SiTe (Cmc21), vacancy-mediated tellurium self-diffusion, ion charge: 2, path: the easiest
functional: ML-HSE06 on a learned potential's paths
migration barrier: 0.9 eV

MgTe (F-43m), Mg migration by the interstitial mechanism, charge: 2, path: the easiest
functional: ML-r2SCAN on a learned potential's paths
migration barrier: 0.7 eV

Na3LiU2S6 (C2/m), diffusion of interstitial sodium, path: the easiest
functional: ML-r2SCAN on a learned potential's paths
migration barrier: 0.4 eV

IrPd4Al5 (P4/mmm), diffusion of interstitial iridium, path: the easiest
functional: ML-r2SCAN on a learned potential's paths
migration barrier: 1.0 eV

Mg2FeS3 (Fdd2), Mg migration by the interstitial mechanism, charge: 2, path: the easiest
functional: ML-HSE06 on a learned potential's paths
migration barrier: 0.6 eV

H22C17N18O18 (P-1), vacancy-mediated nitrogen self-diffusion, ion charge: 2, path: the easiest
functional: ML-HSE06 on a learned potential's paths
migration barrier: 1.2 eV

SrGa2O6 (P-31m), vacancy-mediated strontium self-diffusion, ion charge: 2, path: the easiest
functional: ML-HSE06 on a learned potential's paths
migration barrier: 2.0 eV

Mg4HgS5 (I-4), vacancy-mediated mercury self-diffusion, ion charge: 2, path: the easiest
functional: ML-HSE06 on a learned potential's paths
migration barrier: 1.2 eV

LaTl3 (Pm-3n), vacancy-mediated thallium self-diffusion, path: the easiest
functional: ML-r2SCAN on a learned potential's paths
migration barrier: 0.3 eV

Ba8OSe7 (F-43m), diffusion of interstitial barium, ion charge: 2, path: the easiest
functional: ML-HSE06 on a learned potential's paths
migration barrier: 1.1 eV

CaAg (Pnma), vacancy-mediated calcium self-diffusion, path: the easiest
functional: ML-r2SCAN on a learned potential's paths
migration barrier: 0.5 eV

MgLa5Si (P4/mmm), La migration by the interstitial mechanism, path: the easiest
functional: ML-r2SCAN on a learned potential's paths
migration barrier: 0.2 eV

BaDyCuTe3 (Cmcm), diffusion of interstitial copper, ion charge: 1, path: the easiest
functional: ML-r2SCAN+rVV10 on a learned potential's paths
migration barrier: 0.7 eV

Dy2Te2S (R-3m), diffusion of interstitial dysprosium, ion charge: 3, path: the easiest
functional: ML-HSE06 on a learned potential's paths
migration barrier: 1.7 eV

Al2O(CN2)2 (C2/c), vacancy-mediated oxygen self-diffusion, ion charge: -2, path: the easiest
functional: ML-HSE06 on a learned potential's paths
migration barrier: 2.7 eV

Ra2ZnUO6 (Fm-3m), diffusion of interstitial zinc, ion charge: 2, path: the easiest
functional: ML-HSE06 on a learned potential's paths
migration barrier: 0.5 eV

Hf5W2N6 (P63/mmc), vacancy-mediated nitrogen self-diffusion, path: the easiest
functional: ML-r2SCAN on a learned potential's paths
migration barrier: 2.9 eV

Sr2MoRuO6 (Fm-3m), diffusion of interstitial strontium, ion charge: 2, path: the easiest
functional: ML-HSE06 on a learned potential's paths
migration barrier: 1.2 eV

Ba2Ti7O16 (R-3), vacancy-mediated barium self-diffusion, ion charge: 2, path: the easiest
functional: ML-r2SCAN on a learned potential's paths
migration barrier: 1.5 eV

MgIrAu2 (P21/c), diffusion of interstitial magnesium, path: the easiest
functional: ML-r2SCAN on a learned potential's paths
migration barrier: 0.7 eV

SrLa2MnO6 (Pnma), vacancy-mediated oxygen self-diffusion, path: the easiest
functional: ML-r2SCAN on a learned potential's paths
migration barrier: 0.6 eV

Y7Co7Ru2Se10 (P1), Ru migration by the interstitial mechanism, path: the easiest
functional: ML-r2SCAN on a learned potential's paths
migration barrier: 1.0 eV

Lu3ScO6 (R-3), vacancy-mediated scandium self-diffusion, ion charge: 2, path: the easiest
functional: ML-r2SCAN on a learned potential's paths
migration barrier: 2.4 eV

Sc2S3 (Fddd), S migration by the vacancy mechanism, charge: -2, path: the easiest
functional: ML-r2SCAN on a learned potential's paths
migration barrier: 1.7 eV